Rough figures, taken from calculations and perturbed at random

At the approximate HSE06 level, the Sr_{Hf}-Li_{i} complex in monoclinic hafnium(IV) oxide (remark: the host may rearrange around Sr_Hf–Li_i(+2); a lower state of Sr_Hf–Li_i(+2) may be missing; the host may rearrange around Sr_Hf–Li_i(+1)) shows a double donor level (2+/+) above Ev of 0.21 eV.